Estimates, from a fitted model

# ML-estimated fundamental band gap [eV]; ML-estimated atomic volume Ω [Å³]; ML-estimated highest phonon frequency [cm⁻¹]
LaSbTe2O, 0.64 27.0 397
KV1.7P0.3I3O13, 2.36 15.19 1023
AgAlSi2.97Mn0.03O8 (P-1), 4.97 13.55 1210
MgBiClO2, 3.69 17.30 641
Rb2S0.6Se0.4, 2.42 40.1 147
Ta4C9SBr4, 1.31 18.40 1587
Li2Cd3Hg2GeS8, 2.36 22.9 433
Bi2W3O12, 3.02 13.65 975
ZnS0.25O0.75, 2.87 13.78 525
CsZn0.09W1.91O6, 3.23 15.65 1010
K2AgSbBr6, 2.23 33.6 192
Rb5IBr12Se2, 1.98 34.3 227
Er4FeAs2S10, 1.27 20.9 393
Ba2Ca2P2O, 1.44 25.8 376
SrHoAgSe3 (Pnma), 2.17 25.3 184
LiFe0.96Sb0.04O2, 2.07 9.19 660
InSb0.98Sn0.02, 0.28 34.1 180
Hg2SiSe4, 1.61 25.6 429
Mg5Si2P6, 1.94 20.4 473
BaLi0.75Na0.25AlS3 (Pnma), 3.95 23.1 500
Ga8Se9, 2.11 24.4 304
Sr1.2Ca0.8MgTeO6, 4.25 12.39 770
Fe2HfS5, 0.71 18.62 403
Cs0.99KRb0.01Se, 2.90 40.2 130